In0.5625Al0.4375P/GaAs on InP(001) / ML-HSE06 + spin-orbit coupling (remark: this method failed a lab check) / ΔEv (In0.5625Al0.4375P relative to GaAs) -0.70 eV
(11-20) ScN surface in P-6m2 / ML-r2SCAN meta-GGA / surface energy per unit area 1.81 J m-2
Na2Zr(SeO3)2F2 in Cmce, oxygen vacancy (V_O) / ML-r2SCAN with HSE06 band edges (remark: further charges may be stable) / charge-state transition level (+1/0) referenced to the VBM 2.44 eV
(010) Y3Ni4Ge4 surface in Immm / ML-r2SCAN meta-GGA / WF 3.96 eV
rhombohedral RbNdO2 (10-14)/cubic BaTe (100) / ML-r2SCAN+rVV10 with HSE06 band edges (remark: 4f levels left out) / ΔEv (RbNdO2 relative to BaTe) -1.29 eV
(20-21) Ba6Mg2Bi surface in P-62m / ML-r2SCAN+rVV10 / surface energy per unit area 0.45 J m-2
ZrSn2Ge2 in I4/mmm / ML-r2SCAN meta-GGA / bulk resistivity at room temperature 29.1 μΩ·cm
Co (0001) on top of TiC (001) / ML-r2SCAN+rVV10 (remark: this method failed a lab check) / ideal work of separation 3.28 J m-2
Cs2AgTaTe4 in Fddd / ML-r2SCAN meta-GGA / high-frequency dielectric constant ε∞ (r2SCAN) 5.09
monolayer phosphorene/ZrTe2 interface / ML-r2SCAN+rVV10 with HSE06 band edges (remark: this method failed a lab check) / n-SBH 1.08 eV
La5IrS4 in I4/m / ML-r2SCAN+rVV10 / estimated bandgap 0.00 eV
ordered Cs0.5Na0.5VO3 in C2/m / ML-r2SCAN meta-GGA / total (electronic + ionic) dielectric constant 8.2
non-crystalline Ge21.3Sr18.1O60.6 / ML-r2SCAN meta-GGA (remark: a learned potential made the glass) / formation energy per atom -2.60 eV per atom
kesterite-type Cu2ZnSnS4 (100)/rhombohedral RbLaO2 (10-14) / ML-r2SCAN+rVV10 with HSE06 band edges / ΔEv (Cu2ZnSnS4 relative to RbLaO2) 0.00 eV
amorphous Ta42Fe35Al23 oxide / ML-r2SCAN+rVV10 (remark: a learned potential made the glass) / formation energy per atom -2.82 eV per atom
YCrFeP2 in I-4m2 / ML-r2SCAN meta-GGA / plasma energy ħω_p 2.47 eV